Estimates, from a fitted model

For each compound: ML-estimated energy gap [eV]; ML-estimated thermal expansion coefficient [10⁻⁶/K]; ML-estimated Debye temperature [kelvin]; ML-estimated bulk modulus [GPa]; ML-estimated highest Raman-active frequency [cm-1]
Nd3PWO9 3.4 8 380 129 1023
N0.15K0.85BrO3 4.5 50 230 20.7 977
GeS4SrTl2 2.4 16 180 29.6 391
La0.3Y0.7H3 2.3 13 480 75 1581
Tl4PbS0.24Se2.76 0.47 21 120 28.1 168
Hg3AsPb12Se7Br19 2.2 26 130 22.7 216
Fm-3m Y0.95Al0.05S1.4H0.2 2.7 12 330 75 619
Ba2.88Sr0.12Al3P5 1.8 10 300 48.9 457
Cd0.03In0.93Te0.07As0.97 0.57 5.3 230 58 223
SrSe3 1.6 17 220 37.0 239
CuHg(CN)4 3.9 9 160 31.8 2212
CdIn4As4S 0.59 5.6 230 58 293
LiBe0.75Zn0.25P 2.3 14 600 65 579
Ge0.9Sn0.1S 1.5 13 260 34.1 336
P212121 Cs2MgSn2.85Ge0.15Se8 1.9 20 150 17.0 321
Tl6CuSe2O10 2.3 22 170 38.0 771